Machine-learning estimates for possibly hypothetical materials (not first-principles results):

At the ML-r²SCAN and HSE06 level, Ag3Gd(CO3)3 (space group Ama2) shows an εs of 9.2.
According to ML-HSEsol, Ba2Li2As3P2 (space group C2) has an εs of 14.1.